Estimates for ideal, clean interfaces

compound  method  remark  work of separation [J/m²]
P-6m2 WC(10-10) on Pnma PbBi2S4(001)  ML-r²SCAN+rVV10  this method failed a lab check: work of separation  1.37
Ni(111) on N-ended Ti3AlN(001) (antiperovskite structure)  ML-r²SCAN+rVV10  this method has passed no lab check, and failed one on pairs that react  3.77
F-43m GaP(111)A on Fm-3m Na2O(111)  ML-r²SCAN+rVV10  -  1.26
Ga₂O₃(0001) (corundum type)–Sc(0001) interface  ML-r²SCAN+rVV10  this method failed a lab check: a work of adhesion's change between two substrates  3.08
DyH₂(110) grown on MgH₂(110)  ML-r²SCAN+rVV10  this method failed a lab check: work of separation  0.97
Ta₃AlC₂(0001) grown on Ta₂Ni(101)  ML-r²SCAN+rVV10  -  4.99
LuS(100) grown on YOF(0001)  ML-r²SCAN+rVV10  this method failed a lab check: work of separation  0.86
SiO₂(110) (rutile type)–Co(0001) interface  ML-r²SCAN+rVV10  this method failed a lab check: a work of adhesion's change between two substrates  1.16
Ta₂B(001) grown on RuP₂(101)  ML-r²SCAN+rVV10  this method failed a lab check: work of separation  5.4
F-43m ZnSe(111)A on P-3m1 SrMg2As2(0001)  ML-r²SCAN+rVV10  -  0.73
LaTe(100) grown on NiSi₂(111)  ML-r²SCAN+rVV10  -  1.81
Fm-3m Rb2PtCl6(111) on P3121 BiPO4(0001)  ML-r²SCAN+rVV10  -  0.4
P-6m2 TaN(10-10) on I4/mmm Ba2PbO4(112)  ML-r²SCAN+rVV10  this method failed a lab check: work of separation  1.88
NbRh₃(100) grown on ZrB₂(0001)  ML-r²SCAN+rVV10  -  5.84
Pbcn W2C(101) on Immm Rb2PtS2(001)  ML-r²SCAN+rVV10  this method failed a lab check: work of separation  1.44
Mo₃Te₄(011̄2) grown on YB₄(100)  ML-r²SCAN+rVV10  -  1.03